{"compound": "BiRb3O6", "space_group": "Cmmm", "method": "ML-DFT-r2SCAN", "33 component of the elastic stiffness tensor in Voigt notation [GPa]": 83}
{"compound": "La₅VAg₄", "space_group": "P4/mmm, #123", "method": "ML-DFT-r2SCAN", "33 component of the elastic stiffness tensor in Voigt notation [GPa]": 67}